Compound & Space group & Functional & Formation energy [eV atom⁻¹] \\
\hline
Rb$_{3}$Rh$_{2}$Y$_{2}$ & P-6m2 & ML-r2SCAN meta-GGA & -0.15 \\
CuMg$_{11}$O$_{24}$Pd$_{12}$ & C2/m & ML-r2SCAN+U & -1.77 \\
ScTe$_{4}$Zr & C2/m & ML-r2SCAN+rVV10 & -1.08 \\
CaEuZnBi & F-43m & ML-r2SCAN+rVV10 & -0.71 \\
BaKO$_{4}$P & Pnma & ML-r2SCAN meta-GGA & -2.90 \\
AgCa$_{3}$Cu$_{3}$NiSnZn$_{9}$ & C2/m & ML-r2SCAN meta-GGA & -0.22 \\
BiCaCs & P6$_{3}$/mmc & ML-r2SCAN+rVV10 & -0.86 \\
Co7Ni2Al & P4/mmm & ML-r2SCAN meta-GGA & -0.07 \\